Estimated by a model fitted to DFT

The Mo-on-Hf substitution with one La atom in place of a host Hf atom as its nearest neighbour in baddeleyite-type HfO2 was studied in ML-HSE06, where its pair binding energy at total charge -1 equals 0.15 eV.